Machine-learning estimates, not calculations

Calculations on the hydrogen–boron complex (H_i–B_Hf) in monoclinic hafnium oxide (P21/c, monoclinic) with surrogate HSE06 (remark: shallow levels aren't counted) yield a (0/2-) defect level above the top of the valence band of 4.17 eV.